Estimated by a model fitted to DFT

| Formula | Theory | Remark | Work of separation [J/m²] |
|---|---|---|---|
| Y₃Ge₅(010)/ThN(100) stack | estimated r2SCAN+rVV10 | - | 1.62 |
| Ru₇B₃(101̄0)/TaSb₂(201̄) stack | estimated r2SCAN+rVV10 | - | 2.83 |
| Im-3m Li(100) on P63/mmc NbSe2(0001) | estimated r2SCAN+rVV10 | - | 2.19 |
| NiSi₂(111)/YB₂(101̄1) stack | estimated r2SCAN+rVV10 | - | 2.28 |
| RbHoSe₂(0001)/GaGeTe(0001) stack | estimated r2SCAN+rVV10 | - | 0.23 |
| Ti(101̄0)/Cu(111) stack | estimated r2SCAN+rVV10 | - | 3.81 |
| P-62m Pt2Ge(11-21) on Pmmn CuTe(001) | estimated r2SCAN+rVV10 | - | 0.84 |
| Pm-3m ScRh3(100) on P-6m2 GaSe(0001) | estimated r2SCAN+rVV10 | this method failed a lab check: work of separation | 1.24 |